Predictions of a model fitted to DFT for materials that may not exist:

Ag2Ca(CO3)2 [C2/m] / ML-r2SCAN + SOC / conduction-band spin splitting: 0 meV
Cs2LiPSe4 [Fddd] / ML-r2SCAN + SOC / conduction-band spin splitting: 0 meV